Output of a DFT surrogate

We ran ML-HSE06 on Ca₂InTaO₆ in C2/m and found that its clamped-ion dielectric permittivity ε(∞) is 3.91.

We ran ML-r2SCAN+U and HSE06 on KCr3(SeO4)2(OH)6 in R-3m and found that its clamped-ion dielectric permittivity ε(∞) is 3.02.